A fitted model's guesses for real and hypothetical materials (not calculations).

an ML model of a learned potential run on glassy Si₂₅.₃Sr₁₃.₅Ta₂O₃₉N₂₀.₁ finished: mass density ρm = 3.67 g/cm^3
an ML model of a learned potential run on amorphous Ta41Ti31La22Si6 oxide finished: mass density ρm = 5.97 g/cm^3